Estimates from a network trained on simulations for known or invented materials (not simulated directly).

[ML-r2SCAN+rVV10 with HSE06 band edges] CoAl(100) [Pm3̄m]/CdSnAs₂(110) [I4̄2d] Schottky contact (remark: this method failed a lab check): φ_Bn = -0.30 eV
[ML-r2SCAN and r2SCAN+rVV10] Tl4GeS4 [Cc]: high-frequency dielectric constant = 7.64
[ML-r2SCAN+rVV10] Sr₅La₁₉Bi₃S₂₉ [P1]: compression modulus = 63 GPa
[ML-DFT (r2SCAN)] a-Co₉₂B₈ (remark: a learned potential made the glass): energy of formation = 0.10 eV/atom
[ML-DFT (r2SCAN)] C₆H₄AgN₃O₃ [P2₁/c], (010) face: ionization potential (IP) = 5.57 eV
[ML-r2SCAN with HSE06 band edges] AlNbO4 [C2/m], Zr on Nb's site (remark: further charges may be stable): E(+/0) - E_VBM = 0.80 eV
[ML-DFT (r2SCAN)] lead in palladium at 750 K: ΔG_seg at grain boundaries = -0.32 eV
[ML-DFT (r2SCAN)] Ta₂Rh₂Pt [C2/m], neutral Rh monovacancy, under rhodium-rich conditions: formation energy E_f = 2.54 eV
[ML-DFT (r2SCAN)] K₆SrRe₄F₃₀ [C2/c]: formation energy = -2.82 eV/atom
[ML-r2SCAN+rVV10] monolayer BiOBr on Ti(0001): unrelaxed work of separation W_sep = 2.52 J/m2
[ML-r2SCAN+rVV10] ordered BeZn₀.₄Hg₀.₆Si₂As₄ [P1]: Tr(κ_L)/3 of the isotopically pure material at 300 K (BTE, r2SCAN functional) = 7.9 W/(m K)
[ML-DFT (r2SCAN)] Mg₄LuTaO₈ [Cmmm], neutral Lu monovacancy, under lutetium-rich conditions: formation energy E_f = 13.61 eV
[ML-r2SCAN with HSE06's shift] amorphous Nb57Hf30Zr7W6 oxide (remark: a learned potential made the glass; this method failed a lab check): predicted Tauc band gap = 4.20 eV
[ML-r2SCAN with HSE06's shift] melt-quenched amorphous 34.5B₂O₃-42.3WO₃-16.9SiO₂-6.3P₂O₅ (mol%) (remark: a learned potential made the glass; this method failed a lab check): predicted Tauc band gap = 4.45 eV
[ML-DFT (r2SCAN)] SrCu₃Si₂Pd₇ [P4mm]: compression modulus = 139 GPa
[ML-r2SCAN+rVV10] AuAl₂(111)/ML BiOCl: unrelaxed work of separation W_sep = 0.35 J/m2
[ML-r2SCAN with HSE06 band edges] RhO₂/3C-SiC(110) contact (remark: this method failed a lab check): φ_Bn = 0.99 eV
[ML-DFT (r2SCAN)] a-Au₄₇In₅₃ (remark: a learned potential made the glass): static k value = 20.0
[ML-r2SCAN+rVV10] melt-quenched amorphous Hf₀.₇₇Sc₀.₁₇Si₀.₀₆O₀.₇₆₆N₀.₇₆₆ (remark: a learned potential made the glass): energy of formation = -2.67 eV/atom
[ML-r2SCAN+rVV10 with HSE06 band edges] monolayer Sb2Te3 on Td-MoTe2 (remark: this method failed a lab check): φ_Bn = 0.32 eV
[ML-hybrid DFT (HSE06)] Ca₃B₂As₄Rh₆ [Pm]: predicted band gap = 0.00 eV
[ML-hybrid DFT (HSE06)] Cs₄AgIBr₂ [P2/m], (111̄) face, from the bulk band edges: ionization potential (IP) = 3.93 eV
[an ML model of a dielectric-dependent hybrid + spin-orbit coupling] interface of YSc₀.₅Al₀.₅O₃ with AgSb₀.₇₅Ta₀.₂₅O₃, coherently strained to (001)-oriented Na₀.₅Ag₀.₅SbO₃ (remark: this method failed a lab check): VBM of the first layer relative to the second layer = -0.67 eV
[ML-DFT (PBEsol)] AuMoO₂ [P6₃/mmc]: compression modulus = 198 GPa
[an ML model of a dielectric-dependent hybrid + spin-orbit coupling] K0.5Ag0.5NbO3/SrGeO3 on GdScO3(001) (remark: this method failed a lab check): VBM of the first layer relative to the second layer = 0.19 eV
[ML-DFT (r2SCAN)] TaFePd₂ [Amm2]: Drude plasma energy ħΩ_p = 2.85 eV
[ML-r2SCAN+rVV10] Ba2Hf3O8 [C2/m]: compression modulus = 117 GPa
[ML-r2SCAN+U] Li₃BiTaO₆ [C2]: electron band mass = 1.23 m_e
[ML-DFT (r2SCAN)] Sm₂S₇B₃ [P6/mmm]: formation energy = -1.22 eV/atom
[ML-r2SCAN+rVV10] AgZnGaTe₃ [Cm], (010) face: γ_surf = 0.40 J/m2
[ML-r2SCAN+rVV10] RbI(100) [Fm3̄m] on top of ZnGeAs₂(101) [I4̄2d] (remark: this method failed a lab check): work of separation W_sep = 0.23 J/m2
[ML-r2SCAN+rVV10 with HSE06 band edges] Y₂BiO₂(101) [I4/mmm]/CaGeN₂(100) [I4̄2d] Schottky contact, lattice match 2 (remark: this method failed a lab check): φ_Bn = 2.32 eV